Machine-learning estimates, not calculations

compound & theory & remark & work of separation [J/m^2] \\
\hline
Al (111)–PbO (001) interface & ML-estimated r2SCAN+rVV10 & this method failed a lab check: a work of adhesion's change between two substrates & 0.45 \\
SrUO$_4$ (01$\bar{1}$2) (R$\bar{3}$m)/K$_2$PdCl$_6$ (111) (Fm$\bar{3}$m) junction & ML-estimated r2SCAN+rVV10 & - & 0.46 \\
La$_3$TaO$_7$ (100) (Cmcm)/K$_2$Se$_3$ (010) (Cmc2$_1$) junction & ML-estimated r2SCAN+rVV10 & - & 1.26 \\
P6/mmm YCu5(10-10) on Pnma Ni3B(001) & ML-estimated r2SCAN+rVV10 & - & 3.86 \\
P63/mmc Ti2AlC(0001) on C2/m In2Si2O7(110) & ML-estimated r2SCAN+rVV10 & this method failed a lab check: work of separation & 3.72 \\
V$_3$S (110) (I$\bar{4}$2m)/Li$_2$Te (111) (Fm$\bar{3}$m) junction & ML-estimated r2SCAN+rVV10 & this method failed a lab check: work of separation & 0.8 \\
NbP (101) (I4$_1$md)/PtSn$_2$ (110) (Fm$\bar{3}$m) junction & ML-estimated r2SCAN+rVV10 & - & 1.82 \\
RhSi (111) (P2$_1$3)/Xe (111) (Fm$\bar{3}$m) junction & ML-estimated r2SCAN+rVV10 & this method failed a lab check: work of separation & 0.3 \\
VB (010) (Cmcm)/Ag$_3$Sn (001) (Pmmn) junction & ML-estimated r2SCAN+rVV10 & - & 2.83 \\
I-42d AgGaS2(103) on Ibam SiSe2(100) & ML-estimated r2SCAN+rVV10 & - & 0.24 \\
P-4m2 AlInP2(100) [zincblende (110)] on Fm-3m Rb2PbCl6(110) & ML-estimated r2SCAN+rVV10 & - & 1.06 \\
Pb$_2$ZrTiO$_6$ (110) (I4mm) [perovskite (100)]/CaAl$_4$O$_7$ (110) (C2/c) junction & ML-estimated r2SCAN+rVV10 & - & 1.93 \\
Be (0001)–MoSi$_2$ (101) interface & ML-estimated r2SCAN+rVV10 & this method has passed no lab check, and failed one on pairs that react & 2.91 \\
P63/mmc Dy(10-10) on Cmcm TiSi2(010) & ML-estimated r2SCAN+rVV10 & - & 3.39 \\
KMgH$_3$ (110) (Pm$\bar{3}$m)/Sr$_3$Ti$_2$O$_7$ (001) (I4/mmm) junction & ML-estimated r2SCAN+rVV10 & - & 0.45 \\
P21/m In6S7(100) on I4/mmm Dy2O2Te(103) & ML-estimated r2SCAN+rVV10 & - & 0.93 \\